Learned estimates of DFT results

We ran ML-r2SCAN+rVV10 on TiNb2AuN in P4/mmm, No. 123 and found that its plasma frequency ω_p is 3.03 eV.
When a film of NbRh3 on InAlAs2 (110) is calculated with ML-DFT (r2SCAN), the interfacial energy σ is 0.65 J/m^2.